Output of a DFT surrogate for possibly hypothetical materials.

formula	symmetry	method	remark	transport spin polarisation [%]
orthorhombic Pt5Ru2WZn6Zr4	Immm	ML-DFT-r2SCAN	-	2
orthorhombic Al2CuSc6	Pbcn	ML-DFT-r2SCAN	-	2
monoclinic CoPd2Pt8	C2/m	ML-DFT-r2SCAN	-	5
tetragonal RuSc8	P4mm	ML-DFT-r2SCAN	-	3
tetragonal BeCoSrZn	P4/nmm	ML-DFT-r2SCAN	-	17
ZnVZrSn	F-43m	ML-DFT-r2SCAN	-	-9
rhombohedral Fe15Sn2Y2	R-3m	ML-DFT-r2SCAN	-	73
tetragonal Ba2Ir3Pd4Rh	P-4m2	ML-DFT-r2SCAN	-	13
tetragonal MoNb5	P4/mmm	ML-DFT-r2SCAN	-	1
Sr6CuGe2N	C2/m	ML-DFT-r2SCAN	-	14
ScZrMgCo	F-43m	ML-DFT-r2SCAN	-	36
monoclinic C6Fe17Mn17U4	C2/m	ML-DFT-r2SCAN	-	26
hexagonal Ru5Y	P6/mmm	ML-DFT-r2SCAN	-	2
orthorhombic NbNi5Pt6	Cmmm	ML-DFT-r2SCAN	-	25
orthorhombic Co2CuGe2	Pmma	ML-DFT-r2SCAN	-	15
orthorhombic Dy2Fe3Si4	Cmce	ML-DFT-r2SCAN	4f moments left out	24
orthorhombic GePdSiV9	Pmm2	ML-DFT-r2SCAN	-	-12
tetragonal Co2GaTi3	P4/mmm	ML-DFT-r2SCAN	-	43
tetragonal CuY3Zn2	P4/mmm	ML-DFT-r2SCAN	-	-6
orthorhombic B2FeTi	Pmc2_1	ML-DFT-r2SCAN	-	-7
tetragonal ordered MnNi2Ga0.5Al0.5	P4/mmm	ML-DFT-r2SCAN	-	66
orthorhombic Fe3Re2Si4	Cmce	ML-DFT-r2SCAN	-	11
monoclinic C3Co2Ga3Mo4	C2/c	ML-DFT-r2SCAN	-	3
Ir2CoSb	Pmn21	ML-DFT-r2SCAN	-	38